Estimates for ideal, clean interfaces

PtAl(100) (P213) on top of YMg(110) (Pm-3m) was studied in ML-r2SCAN+rVV10, where its work of separation equals 2.71 J/m^2.

Within ML-r2SCAN+rVV10, Ta5B6(111) (Cmmm) on top of PbS(100) (Fm-3m) (remark: this method failed a lab check: work of separation) is found to have a work of separation of 1.98 J/m^2.

Within ML-r2SCAN+rVV10, ThSe(100) (Fm-3m) on top of InN(11-20) (P63mc) (remark: this method failed a lab check: work of separation) is found to have a work of separation of 2.57 J/m^2.

Within ML-r2SCAN+rVV10, NbN(100) (Fm-3m) on top of Nb(110) (Im-3m) is found to have a work of separation of 3.34 J/m^2.

Within ML-r2SCAN+rVV10, Im-3m Fe(100) on Fm-3m TaC(100) is found to have a work of separation of 3.01 J/m^2.

Within ML-r2SCAN+rVV10, Imm2 Cu2SnTe3(010) on P21/m Pt6Si5(001) is found to have a work of separation of 1.5 J/m^2.

Within ML-r2SCAN+rVV10, CuAl2(110) (I4/mcm) on top of TiRu(100) (Pm-3m) is found to have a work of separation of 5.01 J/m^2.

Within ML-r2SCAN+rVV10, Zr9S2(001) (I41/amd) on top of ZrC(100) (Fm-3m) is found to have a work of separation of 2.7 J/m^2.

Dy(10-10) (P63/mmc) on top of Ti4O5(100) (I4/m) was studied in ML-r2SCAN+rVV10, where its work of separation equals 2.77 J/m^2.

Within ML-r2SCAN+rVV10, NbP(103) (I41md) on top of Ca2Ge(001) (Pnma) (remark: this method failed a lab check: work of separation) is found to have a work of separation of 1.88 J/m^2.

Within ML-r2SCAN+rVV10, HfIr3(111) (Pm-3m) on top of Fe(100) (Im-3m) is found to have a work of separation of 4.42 J/m^2.

Within ML-r2SCAN+rVV10, P-3m1 MgO2H2(0001) on P63/mmc WSe2(0001) is found to have a work of separation of 0.24 J/m^2.

CuBr(110) (F-43m) on top of CuInSe2(110) (I-42d) was studied in ML-r2SCAN+rVV10, where its work of separation equals 0.67 J/m^2.

InTe(110) (Fm-3m) on top of La2O2Te(103) (I4/mmm) was studied in ML-r2SCAN+rVV10 (remark: this method failed a lab check: work of separation), where its work of separation equals 0.59 J/m^2.

Within ML-r2SCAN+rVV10, CuAl2(101) (I4/mcm) on top of Sc5Ge3(0001) (P63/mcm) is found to have a work of separation of 2.72 J/m^2.

Within ML-r2SCAN+rVV10, WC(11-20) (P-6m2) on top of PtSb(10-10) (P63/mmc) is found to have a work of separation of 2.1 J/m^2.